A fitted model's guesses for materials that may not exist.

We ran ML-GW (G₀W₀@r2SCAN) on ordered CdTe0.25Se0.5S0.25 (space group I-42m) and found that its estimated band gap E_g is 1.75 eV.

We ran ML-GW (G₀W₀@r2SCAN) on V4CrLiO12 (space group C2/c) and found that its estimated band gap E_g is 2.85 eV.

We ran ML-G0W0 with spin-orbit coupling on NbTlSr2O6 (space group P21/c) and found that its estimated band gap E_g is 3.89 eV.

We ran ML-HSE06 on Ba2SrBe3Ge6Ir3 (space group R3) and found that its estimated band gap E_g is 0.00 eV.

When TaCs2AsCOF14 (space group P1) is calculated with ML-HSE06, the estimated band gap E_g is 6.72 eV.

We ran ML-HSE06 on Ni2Mn2SbTe (space group R32) and found that its estimated band gap E_g is 0.00 eV.

When MnCu4Se4 (space group Cm) is calculated with ML-HSE06, the estimated band gap E_g is 0.00 eV.

We ran ML-HSE06 on ordered BePtP0.5As0.5 (space group Pm) and found that its estimated band gap E_g is 0.00 eV.

When Mg2Cs3F7 (space group I4/mmm) is calculated with ML-HSE06, the estimated band gap E_g is 8.57 eV.

When WFeLiO4Cl (space group Cm) is calculated with ML-GW (G₀W₀@r2SCAN), the estimated band gap E_g is 2.84 eV.

When Pb5Cd12GeSe6S12 (space group Pc) is calculated with ML-DD-r2SCANH with spin-orbit coupling, the estimated band gap E_g is 1.96 eV.

When AuAgBr3 (space group Pm) is calculated with ML-HSE06, the estimated band gap E_g is 0.62 eV.

We ran ML-G0W0 with spin-orbit coupling on RuNb2CaLi4O11 (space group P-1) and found that its estimated band gap E_g is 1.77 eV.

When Ag2ScFr3F12 (space group C2) is calculated with ML-HSE06, the estimated band gap E_g is 2.57 eV.

We ran ML-G0W0 with spin-orbit coupling on Sn2Si (space group P1) and found that its estimated band gap E_g is 0.55 eV.

We ran ML-HSE06 on Sr16MgZn7P8N8 (space group Fmm2) and found that its estimated band gap E_g is 1.33 eV.

We ran ML-HSE06 on Hf2AgS4 (space group Fd-3m) and found that its estimated band gap E_g is 0.00 eV.

When La2GeP2O2 (space group C2/c) is calculated with ML-HSE06, the estimated band gap E_g is 1.11 eV.

We ran ML-HSE06 on K7Rb3ZnH12 (space group Fddd) and found that its estimated band gap E_g is 3.83 eV.

We ran ML-HSE06 on Ga4Al2Te3S3 (space group Cm) and found that its estimated band gap E_g is 1.74 eV.

When Zn15Mg8SrS24 (space group P1) is calculated with ML-HSE06, the estimated band gap E_g is 3.62 eV.

We ran ML-GW (G₀W₀@r2SCAN) on Zn3Ga6Si3P4O28 (space group C2/m) and found that its estimated band gap E_g is 6.52 eV.

We ran ML-HSE06 on Ni2Hf2P3 (space group C2/m) and found that its estimated band gap E_g is 0.00 eV.

When Ca3O2 (space group P-3m1) is calculated with ML-HSE06, the estimated band gap E_g is 0.00 eV.